Tl6MnBr8 (Fm-3m); ML-r2SCAN+U+rVV10 shifted to the HSE06 gap; direct absorption at 589 nm: 0.0 per μm
Sr2(O2)H2(001) (C2/m), from the bulk band edges; ML-HSE; electron affinity: 0.09 eV
Na2Pb2Te3 (R3); ML-r2SCAN+rVV10; electron mass (along c): 0.66 m_e
SrAu4Ag6 (P-6m2); ML-r²SCAN; daylight through a 10 nm film: 47.2 %
Fe–Ga–B metallic glass (82 at.% Fe, 4 at.% Ga and 14 at.% B); ML-r²SCAN (remark: a learned potential made the glass); mean bond length: 2.515 Å
LaCrTeSe6 (P-31c); ML-r2SCAN+U; elastic constant (C33): 67 GPa
Sc2RuAuGa4 (Amm2); ML-r²SCAN; formation energy with spin-orbit coupling: -0.62 eV/atom
BaSSnGe2 (Imm2); ML-r²SCAN; plasmonic quality −ε1/ε2 at 633 nm: 0.04
RuIr3Cu2B3 (Amm2); ML-r²SCAN; bulk over shear modulus: 2.41
ordered Ga0.2In0.8Sb (Imm2), T = 300 K; ML-r2SCAN+rVV10; frequency below which heat is carried (50%): 28.0 cm-1
La2AlSi (P21/m); ML-r²SCAN; interband ε2 (5 eV): 8.38
YScV2Cu2Pt (P4/nmm); ML-r²SCAN; states at Fermi level with spin-orbit coupling: 0.65 per eV per atom
La2YInSe (P4/mmm); ML-r²SCAN; longitudinal sound speed: 4.00 km/s
Co3Sb4S6F6 (R3); ML-r2SCAN+U and HSE06; largest clamped film e31f: 0.54 C/m²
Y8SiTe3Se3 (R-3m); ML-r2SCAN+rVV10; interband ε2 (2 eV): 7.6
Al2Pt3Zn4Mg (P-4m2); ML-r²SCAN; interband ε2 (1 eV): 33.6